Machine-learning estimates, not calculations

According to ML-estimated HSE06, a complex of Fe at a Hf site and an extra, interstitial O atom in ferroelectric orthorhombic HfO2 has a fixed-charge binding energy for Fe_Hf(-1) + O_i(0) → Fe_Hf–O_i(-1) of 0.37 eV.